# ML estimates for known or invented materials (not first-principles results)

With ML-r2SCAN+D4, we obtain for the (2 0 1) surface of CuYTe2 [P-42_1m] a valence band maximum below the vacuum level of 4.9 eV.

With ML-r2SCAN, we obtain for copper divanadate [P2_1/c] an effective mass (holes) of 8 m₀.

With ML-r2SCAN with HSE06 band edges, we obtain for a platinum vacancy (V_Pt) in PtMnSrO6 [P312] (optimal growth conditions for forming the defect) (remark: further charges may be stable) a midgap formation energy of 4.3 eV.

Calculations on Al2Cs18Po3S9 [I-4c2] with ML-r2SCAN and r2SCAN+rVV10 yield an εs of 8.

With ML-r2SCAN, we obtain for FeSiBC glass (atomic ratio Fe:Si:B:C = 80:6:9:5) (remark: a learned potential made the glass; the modulus is about 15% above a fully relaxed glass's) an elastic modulus (E) of 162 GPa.

With ML-r2SCAN+U, we obtain for SnPbAsO6 [P-31c] a compression modulus of 141 GPa.

Calculations on AgCrO2H2 [P1] (at 300 K) with ML-r2SCAN+U yield an isotopically pure κph of 8 W m-1 K-1.

With ML-r2SCAN+rVV10, we obtain for the (10-1) surface of Be3Al7Zn7In7Te29Se2 [P2/m] an E_surf of 0.5 J m⁻².